Machine-learning estimates, not calculations

m-HfO2, interstitial Hf complexed with antisite O on the Hf sublattice by surrogate HSE06 hybrid DFT -> binding energy ((O(Hf)-Hf(i))¹⁻ from O(Hf)³⁻ + Hf(i)²⁺, energy released on pairing) 5.42 eV